The numbers that follow are not calculations or measurements: all are machine-learned estimates of what the specified method would give. Some random noise has been added.

The ML-estimated r2SCAN+rVV10 prediction for the relaxed separation energy per unit area of a layer of Al(111) on a substrate of MgF2(110) (rutile type) with 0.75 ML of nitrogen sandwiched between them (remark: this method failed a lab check: a work of adhesion's change between two substrates) is 1.22 J/m^2.
For a Cd–Cl defect pair (Cd_{Ge}–Clᵢ) in α-Ge, we find the ML-estimated HSE06 hybrid DFT binding energy (positive if they attract) (between neutral defects) to be about 1.0 eV.
Modelling Cd on Si's site next to Re on Si's site in zinc-blende SiGe (F-43m, an ordered alloy) with ML-estimated HSE06 hybrid DFT, one finds that the complex binding energy (neutral defects, energy released on pairing) is about 0.5 eV.
For a pair made of a palladium-for-silicon substitution and a boron interstitial in beta-Si3N4, we find the ML-estimated HSE06 hybrid DFT pairing energy (positive if bound) for neutral pair from neutral constituents to be 9.4 eV.
The segregation energy obtained with ML-estimated r2SCAN meta-GGA for the Y2Au/Si(110) interface with the lithium interstitial (remark: an idealized interface) is -0.3 eV.
